Predictions of a model fitted to DFT (not first-principles results)

Calculations on CoGa3P4 (cobalt gallium phosphide) (Pnma) with ML-DFT-r2SCAN yield an ε∞ (r2SCAN) of 13.9.
With ML-r²SCAN+rVV10, we obtain for the (100) ordered Hg0.3Zn0.7F2 surface (C2/m) an E_vac − E_VBM of 8.21 eV.
Calculations on Cs2Se3(010) grown on SnO(001) with ML-r²SCAN+rVV10 (remark: this method failed a lab check) yield a work of separation of 0.23 J/m².
With ML-HSE06 + spin-orbit coupling, we obtain for the junction between AlSb0.4375As0.5625 and Ga0.5Al0.5Sb grown on InP(001) (remark: this method failed a lab check) a conduction band step from the first layer to the second layer of 0.10 eV.
With ML-r²SCAN+rVV10, we obtain for C2/c SrAl4O7(110) on Aea2 Si2CN4(100) (remark: this method failed a lab check) a work of separation of 1.94 J/m².
With ML-r²SCAN+rVV10, we obtain for PaLu6Cs3Se3S14 (P-1) an electron band mass of 8.8 m0.
Calculations on PrSeF (P4/nmm) with ML-DFT-r2SCAN (remark: without LO-TO splitting) yield a highest Γ-point phonon frequency of 301 cm^-1.
With ML-r²SCAN+rVV10, we obtain for GdHBr2 (2L) (remark: this method failed a lab check) a work of separation of 0.227 J/m².